Surrogate-model predictions

{"compound": "monoclinic HfO2", "system": "P_O-Sn_Hf complex", "method": "ML-predicted HSE06", "energy lowering upon pairing, P_O(-1) + Sn_Hf(-2) → P_O–Sn_Hf(-3) [eV]": 0.04}
{"compound": "wurtzite AlN", "space_group": "P63mc", "system": "N interstitial immediately neighbouring the Li interstitial", "method": "ML-estimated HSE06", "reaction energy gain for Li_i(+1) + N_i(-1) → Li_i–N_i(0) [eV]": 1.37}
{"compound": "Ge", "space_group": "Fd-3m", "system": "interstitial Br in the +3 charge state, diamond-cubic", "method": "ML-r2SCAN", "hopping barrier for long-range diffusion [eV]": 1.71}
{"compound": "4H-SiC", "space_group": "P63mc", "system": "substitutional Al on the Si site immediately neighbouring an extra F atom between lattice sites", "method": "ML-predicted HSE06", "energy lowering upon pairing, Al_Si(-1) + F_i(-1) → Al_Si–F_i(-2) [eV]": -0.27}
{"compound": "α-Al2O3", "space_group": "R-3c", "system": "nearest-neighbor pair of P replacing an Al atom and Ga substituting for Al", "method": "estimated HSE06", "binding energy (positive if they attract) (between neutral defects) [eV]": 0.13}
{"compound": "zinc-blende GaAs", "space_group": "F-43m", "system": "Cd_Ga-Ga_As pair", "method": "estimated HSE06", "remark": "shallow levels aren't counted", "transition level above valence band (+1/0) [eV]": 0.04}
{"compound": "wurtzite GaN", "system": "one Li atom in place of a host Ga atom in the first coordination shell of the Cl_N substitutional defect", "method": "surrogate HSE06", "energy gain upon Cl_N(+2) + Li_Ga(-1) → Cl_N–Li_Ga(+1) [eV]": 2.12}
{"compound": "YF3", "space_group": "Pnma", "system": "Zr_int [+2], orthorhombic", "method": "surrogate HSE06", "migration barrier [eV]": 1.74}
{"compound": "crystalline InGaZnO4, with Ga and Zn ordered in rows", "system": "1NN complex of P at a site normally held by Zn with Ga at an interstitial site", "method": "ML-estimated HSE06", "binding energy (positive if they attract) (Fermi level at mid-gap) [eV]": -2.01}
{"compound": "β-Ga2O3", "system": "diffusing Hf interstitials [+2]", "method": "ML-r2SCAN", "migration barrier [eV]": 1.88}